Estimates, from a fitted model

For each compound: ML-estimated energy gap [eV]; ML-estimated thermal conductivity [W m⁻¹ K⁻¹]; ML-estimated formation enthalpy [eV per atom]; ML-estimated Debye θ [kelvin]; ML-estimated highest phonon frequency [cm⁻¹]
CdEr2BaO5 | 4.0 1.72 -3.2 350 640
Al0.9Mn0.1N | 5.1 18.2 -1.6 830 830
Cu2CdGeO4 | 1.5 2.95 -1.2 310 760
FeBePS4 | 1.9 3.25 -0.69 330 700
RbSn0.6Ge0.4Br3 | 2.1 0.431 -1.3 140 190
PbNa2Rb2I2Cl6 | 2.8 0.349 -1.6 140 240
K2CdMo2O6 | 1.4 3.14 -2.0 400 730
Ga1.75Al0.25S3 | 3.2 1.92 -1.1 320 470
Na3.76Ca0.24Al4Si19 | 0.77 7.9 -0.06 490 490
Dy2MnGe2Se6O | 1.7 1.14 -1.4 220 410
GaRbO2 | 4.9 4.24 -2.1 340 740
La0.91Y0.09H3 | 2.0 3.54 -0.61 400 1600
Nd5NaBaO9 | 4.7 1.19 -3.4 370 620
Nb3Mn5Mg2N13 | 1.4 6.3 -0.67 510 900
GaVW2O8 | 1.1 3.21 -2.2 480 890
Ge2.95Si0.05Bi4O12 | 4.0 2.72 -1.7 330 840